Surrogate-model predictions

α-Al2O3, Cu interstitial adjacent to one Zr atom in place of a host Al atom / ML-estimated HSE06 (remark: shallow levels aren't counted) / 0/-1 level, VBM-referenced: 7.24 eV